amorphous Si77B23 oxynitride with 10% N
functional: ML-r²SCAN
remark: a learned potential made the glass
ε_s: 3.96